crystal & method & remark & static dielectric constant \\
\hline
amorphous Ge0.18As0.36Te0.2Se0.26 & ML-r²SCAN & a learned potential made the glass & 14 \\
amorphous In0.14Ge0.08Se0.78 & ML-r²SCAN & a learned potential made the glass & 13 \\